Machine-learning estimates, not calculations

crystal	symmetry	case	theory	remark	result
HfO2	Pca2_1, no. 29	substitutional C impurity at the O site neighboring a substitutional Ca impurity at the Hf site	surrogate HSE	shallow levels aren't counted	transition level above valence band (0/-1) 3.49 eV
periclase (MgO)	-	substitutional Al impurity at the Mg site neighboring interstitial Co	ML-predicted HSE	-	binding energy (positive if they attract) (Al_Mg(+1) + Co_i(+2) → Al_Mg–Co_i(+3)) -0.72 eV
zinc-blende AsGa	-	substitutional In impurity at the Ga site neighboring an As interstitial	ML-HSE	-	binding energy (positive if they attract) (between neutral defects) 0.08 eV
CuAu-I ordered As2GaIn	-	substitutional Te impurity at the As site neighboring a substitutional Y impurity at the In site, ordered alloy structure	estimated HSE	-	binding energy (positive if they attract) (Te_As(+1) + Y_In(0) → Te_As–Y_In(+1)) 0.04 eV
2H-S2W	-	interstitial Cr neighboring interstitial Li	ML-HSE	-	binding energy (positive if they attract) (Cr_i(0) + Li_i(+1) → Cr_i–Li_i(+1)) 0.25 eV
zinc-blende CdTe	F-43m, no. 216	substitutional As impurity at the Te site neighboring interstitial Fe	estimated HSE	-	binding energy (positive if they attract) (As_Te(-1) + Fe_i(0) → As_Te–Fe_i(-1)) 0.24 eV
diamond cubic Si	Fd-3m	Zn on Si's site next to interstitial Cl	ML-predicted HSE	-	binding energy (positive if they attract) (Fermi level at mid-gap) 1.45 eV
orthorhombic N2OSi2	Cmc2_1, no. 36	Au interstitial migration, neutral charge state	estimated r²SCAN	-	migration barrier 0.52 eV
C	Fd-3m	Cd migration by the vacancy mechanism, diamond-cubic, on C's site, paired with a vacancy of C, charge -4	estimated HSE	-	migration barrier 8.52 eV
cubic O3Sc2	Ia-3, no. 206	substitutional B impurity at the Sc site neighboring a substitutional Se impurity at the O site	ML-estimated HSE	-	binding energy (positive if they attract) (B_Sc(-2) + Se_O(0) → B_Sc–Se_O(-2)) 1.65 eV
hexagonal BN	-	substitutional Hf impurity at the B site neighboring the N vacancy	ML-estimated HSE	-	binding energy (positive if they attract) (Hf_B(+1) + v_N(+1) → Hf_B–v_N(+2)) 1.15 eV
rhombohedral LiO3Ta	R3c, no. 161	Co interstitial migration, 1+ charge state	ML-predicted HSE	-	migration barrier 1.39 eV
wurtzite AlN	P6_3mc, no. 186	I interstitial migration, 1- charge state	ML-HSE	-	migration barrier 1.3 eV
fluorite CaF2	-	interstitial Cr neighboring interstitial vanadium	ML-predicted HSE	-	binding energy (positive if they attract) (Cr_i(+3) + vanadium_i(+2) → Cr_i–vanadium_i(+5)) -1.77 eV
sapphire (Al2O3)	-	substitutional Ag impurity at the Al site neighboring interstitial Na	ML-estimated HSE	-	binding energy (positive if they attract) (Ag_Al(-1) + Na_i(+1) → Ag_Al–Na_i(0)) 0.88 eV
zinc-blende CSi	-	substitutional Al impurity at the Si site neighboring a substitutional Se impurity at the C site	surrogate HSE	-	binding energy (positive if they attract) (Al_Si(-1) + Se_C(+2) → Al_Si–Se_C(+1)) 1.32 eV